These calculated values have been blurred a little, so none is exact

{"formula": "Hf0.5Zr0.5O2 in hafnia's polar orthorhombic form, with Hf and Zr in alternate (001) planes", "case": "single Sr atom replacing Hf with substitutional F on the O site as its nearest neighbour", "xc": "approximate HSE06", "remark": "the host may rearrange around F_O–Sr_Hf(+2); the host may rearrange around F_O–Sr_Hf(+1)", "thermodynamic charge transition level (+2/+1) from the valence band [eV]": 0.6}
{"formula": "α-quartz SiO2", "case": "zirconium replacing a silicon atom next to an O_i interstitial", "xc": "approximate HSE06", "thermodynamic -1/-2 level above the valence band [eV]": 4.64}
{"formula": "m-HfO2", "case": "Y substituting for Hf in the first coordination shell of the Ta_Hf substitutional defect", "xc": "approximate HSE06", "binding energy (positive if they attract) (between neutral defects) [eV]": 4.6}
{"formula": "4H-SiC", "sg": "P63mc", "case": "B_C-P_C complex", "xc": "approximate HSE06", "binding energy (positive if they attract) (Fermi level at mid-gap) [eV]": 0.32}
{"formula": "alpha-GaN", "case": "nearest-neighbour pair of the Ge-on-Ga substitution and an empty N lattice site", "xc": "approximate HSE06", "+2/+1 level below the conduction band minimum [eV]": 1.19}
{"formula": "diamond", "case": "Al on C's site next to a vacancy of C", "xc": "approximate HSE06", "ε(+1/0) referenced to the valence band edge [eV]": 0.43}
{"formula": "bulk hexagonal BN", "case": "+2 state of interstitial Be", "xc": "approximate r2SCAN", "migration barrier (within the (0 0 1) plane) [eV]": 0.31}
{"formula": "Al2O3", "sg": "R-3c", "case": "-1 state of Au on interstitial sites, corundum", "xc": "approximate r2SCAN", "remark": "In r2SCAN a form with the displaced host atom further from the guest, or the host further rearranged, lies up to 0.1 eV below the lowest compact form", "kinetic barrier to long-range diffusion (in all three dimensions) [eV]": 0.9}
{"formula": "cubic Sc2O3", "sg": "Ia-3", "case": "Zr on Sc's site next to a vacancy of Sc", "xc": "approximate HSE06", "remark": "at or just beyond a band edge in HSE06", "transition level above valence band (-2/-4) [eV]": 5.98}
{"formula": "ZnSe", "sg": "F-43m", "case": "C in interstitial configuration carrying total charge 0, zinc-blende, unpaired electrons: 2", "xc": "approximate HSE06", "remark": "If the spin changes on the way, to 0 unpaired electrons, the barrier in r2SCAN could be as low as 0.99 eV; If the spin changes on the way, to 0 unpaired electrons, the barrier in HSE06 could be as low as 0.88 eV; In r2SCAN, in the smaller cell, this record's own spin lies at only 0.86 eV at the highest saddle of the path with 0 unpaired electrons", "migration enthalpy (in all three dimensions) [eV]": 1.92}
{"formula": "bixbyite In2O3", "case": "fluorine interstitial beside hafnium replacing an indium atom", "xc": "approximate HSE06", "remark": "Hf_In–F_i can rearrange into a lower defect; F_i can rearrange into a lower defect", "stabilization energy of the pair in Hf_In(+1) + F_i(-1) → Hf_In–F_i(0) [eV]": 0.52}
{"formula": "zinc-blende GaAs", "case": "Cu on Ga's site next to Ga on As's site", "xc": "approximate HSE06", "remark": "Cu_Ga–Ga_As can rearrange into a lower defect", "-1/-2 ionization level above the VBM [eV]": 0.83}
{"formula": "monoclinic ZrO2", "case": "C substituting for O paired with an empty O lattice site at nearest-neighbour distance", "xc": "approximate HSE06", "remark": "C_O–v_O(+8) is lower with its parts further apart; the host may rearrange around C_O–v_O(+8); C_O–v_O(+8) may not be converged; C_O(+6) may not be converged", "fixed-charge binding energy (q = +8) [eV]": -2.26}
{"formula": "InGaZnO4", "sg": "P2/m", "case": "Ga_Zn-V_Zn pair, an ordered alloy", "xc": "approximate HSE06", "remark": "the host may rearrange around Ga_Zn–v_Zn(+2); a lower state of Ga_Zn–v_Zn(+2) may be missing", "(+2/-1) level measured from the valence band maximum [eV]": 0.54}
{"formula": "β-Ga2O3", "case": "V_O-V_O pair", "xc": "approximate HSE06", "reaction energy gain for v_O(0) + v_O(0) → v_O–v_O(0) [eV]": 0.12}
{"formula": "rock-salt MgO", "case": "extra H atom between lattice sites directly beside Ga occupying one Mg site", "xc": "approximate HSE06", "binding energy (positive if they attract) (Ga_Mg(+1) + H_i(-1) → Ga_Mg–H_i(0)) [eV]": 1.12}
{"formula": "wurtzite AlN", "case": "Be substituting for Al and the Y_Al substitutional defect side by side", "xc": "approximate HSE06", "neutral complex dissociation energy [eV]": 0.74}
{"formula": "orthorhombic YF3", "case": "Ag interstitial [+1]", "xc": "approximate r2SCAN", "kinetic barrier to long-range diffusion (along [0 1 0]) [eV]": 0.5}
{"formula": "SnO2", "sg": "P42/mnm", "case": "mobile interstitial Au in the +1 charge state, rutile", "xc": "approximate r2SCAN", "migration barrier (along [0 0 1]) [eV]": 0.37}
{"formula": "silicon", "case": "complex of In substituting for Si and an In atom occupying a Si site", "xc": "approximate HSE06", "complex binding energy for total charge 0 [eV]": 1.24}
{"formula": "BAs", "sg": "F-43m", "case": "0 state of the interstitial Fe atom, zinc-blende, unpaired electrons: 2", "xc": "approximate HSE06", "migration barrier (in all three dimensions) [eV]": 2.07}
{"formula": "In0.5Ga0.5As, with In and Ga in alternate (001) planes (the real alloy is mostly random)", "case": "Zn atom occupying a Ga site next to the As vacancy", "xc": "approximate HSE06", "defect-pair binding energy for Zn_Ga(-1) + v_As(+1) → Zn_Ga–v_As(0) [eV]": 0.69}
{"formula": "zircon-type HfSiO4", "case": "Si vacancy beside a missing O atom", "xc": "approximate HSE06", "remark": "v_O–v_Si can rearrange into a lower defect; v_Si(0) can rearrange into a lower defect; v_Si can rearrange into a lower defect", "neutral-state association energy [eV]": 6.39}
{"formula": "Si3N4", "sg": "P63/m", "case": "Na interstitial carrying total charge +1, β-phase", "xc": "approximate r2SCAN", "migration barrier (along [0 0 1]) [eV]": 0.24}
{"formula": "wurtzite ZnO", "sg": "P63mc", "case": "nearest-neighbor pair of substitutional S on the O sublattice and substitutional Na on the Zn sublattice", "xc": "approximate HSE06", "remark": "a level of Na_Zn may be missing", "binding energy (Fermi level at the conduction band's bottom) [eV]": -0.48}
{"formula": "SiGe, ordered as zinc blende (the real alloy is random)", "case": "B on Si's site next to C on Si's site", "xc": "approximate HSE06", "remark": "B_Si–C_Si(-1) can rearrange into a lower defect; B_Si(-1) can rearrange into a lower defect; C_Si(0) can rearrange into a lower defect", "binding energy, neutral complex from neutral partners [eV]": -0.44}
{"formula": "TiO2", "sg": "P42/mnm", "case": "Zr interstitial carrying total charge +4, rutile", "xc": "approximate r2SCAN", "remark": "In r2SCAN a form with the displaced host atom further from the guest, or the host further rearranged, lies up to 0.5 eV below the lowest compact form", "diffusion barrier (along [0 0 1]) [eV]": 1.27}
{"formula": "BeO", "case": "vacancy-mediated F_O (V_O partner) [+1], wurtzite", "xc": "approximate r2SCAN", "remark": "At the highest saddle the closed shell isn't the lowest electronic state", "migration energy (within the (0 0 1) plane) [eV]": 4.92}